Surrogate-model predictions

bulk hexagonal BN, complex of the P-on-B substitution and Al substituting for B at nearest-neighbour separation; estimated HSE06; neutral complex dissociation energy 0.7 eV